formula & space group & system & method & remark & result \\
\hline
Ta$_{3}$SeBr$_{7}$ & P3m1 & carriers: both & ML-HSE06 with spin-orbit coupling where it matters & - & electron effective mass 2.0 m_e \\
Ta-Hf-Si-O glass (cation ratio Ta:Hf:Si = 38:36:26) & - & - & ML-r2SCAN+rVV10 & a learned potential made the glass & formation energy -3.2 eV/atom \\
Ag$_{7}$Ac$_{8}$NaTe$_{14}$S$_{2}$ & P-1 & Al$_{Te}$, in the growth environment that most promotes this defect & ML-r2SCAN+rVV10 with HSE06 band edges & further charges may be stable & formation energy with Fermi level in mid gap 3.9 eV \\
PdBiS & P2$_{1}$3 & (210) face & ML-r²SCAN & - & work function 4.7 eV \\
Ca-Ge-Si-O glass (cation ratio Ca:Ge:Si = 44:31:25) & - & - & ML-r2SCAN+rVV10 & a learned potential made the glass & Young's modulus 69 GPa \\
CuGaGeP$_{3}$ & P-1 & - & ML-r2SCAN+rVV10 & - & plasma frequency 3.0 eV \\
TaRu2Be2 & I4/mmm & - & ML-r²SCAN & - & predicted band gap 0.0 eV \\
BiCaO$_{3}$ & R3 & - & ML-GW (G0W0@r2SCAN) & - & predicted band gap 3.2 eV \\
BaSc2(SeO3)4 & P-1 & Ba on Sc's site & ML-HSE06 & further charges may be stable & transition level above valence band (0/-1) 0.7 eV \\
Hf$_{3}$MgLiN$_{4}$ & R3m & - & ML-LDA & - & shear modulus 131 GPa \\
monoclinic Ba2TiZnCd2RuO10 & P21/c & - & ML-r²SCAN & - & formation energy -2.0 eV/atom \\
ThCl4 & I41/amd & Ta on Th's site & ML-r2SCAN+rVV10 with HSE06 band edges & further charges may be stable & transition level above valence band (0/-1) 3.6 eV \\